PtO₂ in Pnnm, F on the O site by ML-hybrid DFT (HSE06) (remark: further charges may be stable) => charge-state transition level (−1/0) referenced to the VBM 1.83 eV
K₂Zn₃GeP₄ in C222, native P interstitial by ML-r2SCAN+rVV10 with HSE06 band edges (remark: further charges may be stable) => charge-state transition level (−1/0) referenced to the VBM 0.64 eV
Li₈PbO₆ in R-3, Co on the Li site by ML-r2SCAN with HSE06 band edges (remark: further charges may be stable) => charge-state transition level (−1/0) referenced to the VBM 3.65 eV
chalcopyrite LiGaSe₂, vacant Ga site by ML-r2SCAN with HSE06 band edges (remark: further charges may be stable) => charge-state transition level (−1/0) referenced to the VBM 1.25 eV
Y₃AlSe₃S₃ in P-1, As on the S site by ML-hybrid DFT (HSE06) (remark: further charges may be stable) => charge-state transition level (−1/0) referenced to the VBM 1.02 eV
PbS in Fm-3m, P on S's site by ML-hybrid DFT (HSE06) (remark: further charges may be stable) => charge-state transition level (−1/0) referenced to the VBM 0.00 eV
Mg₂CdSe₃ in Cc, Cr on the Mg site by ML-r2SCAN+rVV10 with HSE06 band edges (remark: further charges may be stable) => charge-state transition level (−1/0) referenced to the VBM 2.59 eV
BAsO₄ in P3₁21, N on the O site by ML-r2SCAN with HSE06 band edges (remark: further charges may be stable) => charge-state transition level (−1/0) referenced to the VBM 3.34 eV
SrTaF₇ in P2₁/m, W on the Ta site by ML-hybrid DFT (HSE06) (remark: further charges may be stable) => charge-state transition level (−1/0) referenced to the VBM 6.10 eV
Ag₁₆MgBe₇Ge₈S₃₂ in I-4, vacant Ag site by ML-r2SCAN with HSE06 band edges (remark: further charges may be stable) => charge-state transition level (−1/0) referenced to the VBM 0.18 eV
CaSiAs₂ in Pna2₁, vacant As site by ML-hybrid DFT (HSE06) (remark: further charges may be stable) => charge-state transition level (−1/0) referenced to the VBM 0.88 eV
GaAs in P6₃mc, Mg on the Ga site by ML-r2SCAN+rVV10 with HSE06 band edges (remark: further charges may be stable) => charge-state transition level (−1/0) referenced to the VBM 0.03 eV
IrTe6Br3 in R-3c, As on Br's site by ML-r2SCAN+rVV10 with HSE06 band edges (remark: further charges may be stable) => charge-state transition level (−1/0) referenced to the VBM 0.74 eV
CuCrO₄ in Cmcm, Au on the Cr site by ML-r2SCAN with HSE06 band edges (remark: further charges may be stable) => charge-state transition level (−1/0) referenced to the VBM 1.85 eV
CaGeO₃ in P-1, vacant O site by ML-hybrid DFT (HSE06) (remark: further charges may be stable) => charge-state transition level (−1/0) referenced to the VBM 5.15 eV
Cd(ClO₃)₂·H₂O in C2/c, vacant H site by ML-r2SCAN with HSE06 band edges (remark: further charges may be stable) => charge-state transition level (−1/0) referenced to the VBM 2.66 eV
InF3 in R-3c, Pm on In's site by ML-r2SCAN with HSE06 band edges (remark: further charges may be stable; 4f levels left out) => charge-state transition level (−1/0) referenced to the VBM 6.90 eV
ZnY2Te4 in Fd-3m, Y on Zn's site by ML-hybrid DFT (HSE06) (remark: further charges may be stable) => charge-state transition level (−1/0) referenced to the VBM 1.04 eV
Cu₂HgSnS₄ in I-42m, Nb on the Sn site by ML-hybrid DFT (HSE06) (remark: further charges may be stable) => charge-state transition level (−1/0) referenced to the VBM 0.96 eV
RbVO(P2O7) in P21/c, Si on V's site by ML-r2SCAN with HSE06 band edges (remark: further charges may be stable) => charge-state transition level (−1/0) referenced to the VBM 2.37 eV
CoGe in P213, In on Ge's site by ML-hybrid DFT (HSE06) (remark: further charges may be stable) => charge-state transition level (−1/0) referenced to the VBM 0.11 eV
ZnMo₂O₇ in R-3, Tc on the O site by ML-hybrid DFT (HSE06) (remark: further charges may be stable) => charge-state transition level (−1/0) referenced to the VBM 3.91 eV
Ru2Ge3 in Pbcn, Sb on Ge's site by ML-DD-RSH-CAM (remark: further charges may be stable) => charge-state transition level (−1/0) referenced to the VBM 0.75 eV
cubic double perovskite Ba₂ZnWO₆, Zn antisite on the Ba site by ML-DD-RSH-CAM (remark: further charges may be stable) => charge-state transition level (−1/0) referenced to the VBM 4.71 eV